ML estimates for known or invented materials

Crystal	Symmetry	Theory	Electron effective mass [electron masses]
CsSSeY	R3m	ML-r2SCAN+rVV10	0.50
BeFPSr	P4/nmm	ML-DFT (r2SCAN)	0.39
SSe3SiZr	Cmc2_1	ML-r2SCAN+rVV10	0.70
potassium tetrachloroplumbate(II)	Pbam	ML-r2SCAN+rVV10	0.93
Cd2Mn4O13Zn3	Pca2_1	ML-r2SCAN+U	1.42
As2CaO4	C2/m	ML-r2SCAN+rVV10	0.93
Ba5H12Na2	C2/m	ML-DFT (r2SCAN)	0.84
BaIn2Sb4	P2_1/c	ML-r2SCAN+rVV10	0.30
C6H8MnNO3	P2_1/c	ML-r2SCAN+rVV10	10.4
K4CaAs2	R-3m	ML-r2SCAN+rVV10	0.231
ZrV2O7	P21/c	ML-DFT (r2SCAN)	1.68
CeNpRb2S4	P-1	ML-r2SCAN+rVV10	0.83
Ba4LiO12Sb3	Im-3m	ML-DFT (r2SCAN)	0.40
C15H15BrO3	P2_1	ML-r2SCAN+rVV10	7.7
trizinc diarsenate	C2/c	ML-DFT (r2SCAN)	0.37
strontium hexafluorogermanate	Fm-3m	ML-DFT (r2SCAN)	0.68
GeP2S6	R3	ML-r2SCAN+rVV10	0.41
Fe2ScCrO4	P-3m1	ML-r2SCAN+U	1.25
CdInS3Tl	P-1	ML-r2SCAN+rVV10	0.50
bismuth tungsten oxide	I23	ML-r2SCAN+rVV10	1.59
CaAgCuS2	C2/m	ML-DFT (r2SCAN)	0.274
C12Li6N2O8STl6	P-1	ML-r2SCAN+rVV10	0.92
BaSn(CO3)2	R-3	ML-DFT (r2SCAN)	1.30
CrF6K2Na	P4/nnc	ML-r2SCAN+U	6.1